According to ML-r2SCAN, Ga2P2O7F2 [No. 5] has a low-frequency dielectric constant of 5.3.
At the ML-r2SCAN and r2SCAN+rVV10 level, Ba2S3 [No. 125] shows a low-frequency dielectric constant of 12.
At the ML-r2SCAN and r2SCAN+rVV10 level, ZnGa2Te3S [No. 1] shows a low-frequency dielectric constant of 11.
At the ML-HSE06 level, PdSn3O8 [No. 65] shows a low-frequency dielectric constant of 12.